This document contains no calculations or measurements, only machine-learned estimates of what each named method would give. Some random noise has been added.

What does ML-estimated HSE06 give for the total complex binding energy (summed formation energies of the neutral constituents minus that of the neutral cluster) of the vacancy-centred MgP3V cluster in diamond cubic Si? about 7.6 eV.
For the capture energy (drop in energy on adding one neutral interstitial to the neutral cluster) of elemental silicon containing interstitial Hf attached to the vacancy-centred BiV cluster, ML-estimated HSE06 yields 3.7 eV.
The short answer is that the ML-estimated HSE06 binding energy of the added interstitial for Si containing an interstitial W atom attached to a monovacancy with one Be substituted in its first shell (remark: all defects neutral) is about 3.7 eV.
ML-estimated HSE06 puts the pairing energy for neutral pair from neutral constituents (> 0 is attractive) for Be on Si's site next to Cu on Ge's site in zinc-blende SiGe (F-43m, an ordered alloy) at about 0.7 eV.
Within the ML-estimated HSE06 approximation, the complex binding energy (positive means attraction) for neutral pair from neutral constituents for the complex formed by Ti at a substitutional site and the Na interstitial in Si-I takes the value 0.97 eV.
ML-estimated HSE06 pair binding energy for neutral pair from neutral constituents (energy cost of separating the pair) for interstitial Mo next to interstitial N in diamond-cubic Ge (Fd-3m): about 2.7 eV.
Within the ML-estimated HSE06 approximation, the E_bind (neutral pair from neutral constituents, > 0 is attractive) for the complex formed by an interstitial Ta atom and Ga on the Si site in zinc-blende SiGe (F4̄3m, ordered alloy) takes the value about 1.30 eV.
